According to ML-HSE06 hybrid DFT, a nitrogen substitutional on oxygen in hafnium vanadate (Pa-3) (remark: further charges may be stable) has an acceptor ionization energy (0/−1) of 1.92 eV.
According to ML-r2SCAN with HSE06 band edges, Au vacancy in NaAuTiS3 (Pnma) (remark: further charges may be stable) has an acceptor ionization energy (0/−1) of 0.07 eV.
According to ML-r2SCAN with HSE06 band edges, Se vacancy in Cd3Al2Se6 (R3) (remark: further charges may be stable) has an acceptor ionization energy (0/−1) of 2.27 eV.
At the ML-r2SCAN with HSE06 band edges level, phosphorus on the aluminum site in ordered AlAs0.25P0.75 (P-43m) (remark: further charges may be stable) shows an acceptor ionization energy (0/−1) of 2.08 eV.
According to ML-HSE06 hybrid DFT, an interstitial hydrogen atom in ordered PbZr0.5Ti0.5O3 (P4mm) (remark: further charges may be stable) has an acceptor ionization energy (0/−1) of 3.30 eV.
At the ML-HSE06 hybrid DFT level, silver on the aluminum site in AgAlSiTe4 (I-4) (remark: further charges may be stable) shows an acceptor ionization energy (0/−1) of 0.27 eV.
According to ML-HSE06 hybrid DFT, a nitrogen substitutional on oxygen in Tm3La5O12 (Pmna) (remark: further charges may be stable; 4f levels left out) has an acceptor ionization energy (0/−1) of 2.08 eV.
According to ML-HSE06 hybrid DFT, a missing tin atom in Zn2SnS4 (I-4) (remark: further charges may be stable) has an acceptor ionization energy (0/−1) of 2.04 eV.